ML-r2SCAN meta-GGA predicts that InMg2 [I4/mmm, #139] has an interband ε2 at 1 eV of 39.
ML-r2SCAN meta-GGA predicts that RuHfSi [P-62m, #189] has a reflectance at the dip minimum of 46 %.
ML-r2SCAN+rVV10 shifted to the HSE06 gap predicts that C16H14Cl2N2O2 [P-1] has an ideal solar cell efficiency for a 0.5 μm thick absorber with direct absorption only of 1 %.
ML-r2SCAN meta-GGA gives Nb8Rh2O [C2/m] a (ρλ)_max (worst transport axis) of 19 ×10⁻¹⁶ Ω m².
ML-r2SCAN+rVV10 shifted to the HSE06 gap gives C6H6ClO2PZn [P-1, #2] an ideal solar cell efficiency for a 0.5 μm thick absorber with direct absorption only of 0 %.
ML-r2SCAN+rVV10 predicts that a TaB2(10-12)/Si(110) stack, lattice match 2 has a shortest nearest-neighbor distance across the interface of 2.1 angstrom.
ML-r2SCAN meta-GGA gives Ga2Ca2Sr [C2/m, #12] a density of states at the Fermi level of 0.70 per eV per atom.
ML-r2SCAN+rVV10 predicts that an AlB2-type YSi2(10-10)/Nb3Au(110) stack has a junction contact potential of 0.5 eV.
ML-r2SCAN meta-GGA gives Zr2Cr3Pd4 [P21/c] a ratio of bulk modulus to shear modulus of 2.5.
ML-r2SCAN meta-GGA gives MoCrNbTa [Imm2, #44] an absorptive part ε2 of the interband dielectric function averaged from 800 to 2500 nm of 45.
ML-HSE06 + spin-orbit coupling predicts that the junction between Al0.75In0.25P and In0.25Al0.75As0.3125P0.6875 on a (001) In0.25Al0.75P substrate has an estimated band gap of the second layer of 2.0 eV.
ML-r2SCAN meta-GGA predicts that MgMn5Zn4 [P4/mmm] has an interband ε2 at 1.25 eV of 25.
ML-r2SCAN+rVV10 with HSE06 band edges predicts that C2/c VS4(11-1) on P4/nmm SnO(001) has a conduction band discontinuity ΔEc (positive if higher in the film) of 0.6 eV.
ML-r2SCAN meta-GGA predicts that GaPt3Rh [Cmcm, #63] has a real part of the relative permittivity at 633 nm of -9.
ML-r2SCAN+U shifted to the HSE06 gap gives Co2As2O7 [P-1] an energy at which direct absorption first reaches 1 per micrometre of 4.3 eV.
ML-r2SCAN meta-GGA gives YRuSi [Pnma] a stiffness matrix element C44 of 72 GPa.